Calculated results with some random noise added

At the approximate HSE06 level, Al on Si's site next to Te on Si's site in silicon shows a pair binding energy for a Fermi level at the valence band's top of 1.01 eV.
According to approximate HSE06, the nearest-neighbour configuration of the Sr_Hf substitutional defect and La on the Hf sublattice in monoclinic HfO2 in P21/c (remark: the host may rearrange around La_Hf–Sr_Hf(0); the host may rearrange around Sr_Hf(0)) has a neutral complex dissociation energy of 0.87 eV.
According to approximate HSE06, F at an O site beside C on the O site in monoclinic ZrO2 has a pair binding energy (C_O(-2) + F_O(+1) → C_O–F_O(-1)) of 0.74 eV.
At the approximate HSE06 level, a vacancy of Al next to a vacancy of O in θ-Al2O3 (remark: v_Al(-3) may not be converged) shows a binding energy of the -1 complex of 4.15 eV.